Estimated by a model fitted to DFT

Ag(001) on YAlO3(100) (orthorhombic perovskite structure) by ML-r²SCAN+rVV10 (remark: this method failed a lab check: a work of adhesion's change between two substrates) -> work of separation (WoS) 0.9 J/m2